Learned estimates of DFT results for real and hypothetical materials.

At the ML-DD-RSH-CAM with spin-orbit coupling level, rhombohedral NbZrCdAgO6 (space group No. 146) shows a predicted E_gap of 4.68 eV.
At the ML-HSE06 level, orthorhombic ordered Cd0.5Zn0.5Se (space group No. 33) shows a predicted E_gap of 1.97 eV.